Rough figures, taken from calculations and perturbed at random

| Crystal | Space group | System | Theory | Remark | Result |
|---|---|---|---|---|---|
| 4H-carborundum | - | V_Si–Hᵢ complex | approximate HSE | v_Si–H_i can rearrange into a lower defect | E_c − ε(-1/-2) 0.97 eV |
| h-BN | P63/mmc | C on N's site next to a vacancy of N | approximate HSE | C_N–v_N(0) has rearranged away from the named sites; C_N–v_N(-1) has rearranged away from the named sites | E_c − ε(0/-1) 1.04 eV |
| diamond cubic Si | Fd-3m | Ag on Si's site | approximate HSE | - | E_c − ε(-1/-2) 0.13 eV |
| monoclinic hafnium dioxide | #14 | La_Hf–Sr_Hf complex | approximate HSE | the host may rearrange around La_Hf–Sr_Hf(0); the host may rearrange around La_Hf–Sr_Hf(-1) | E_c − ε(0/-1) 4.47 eV |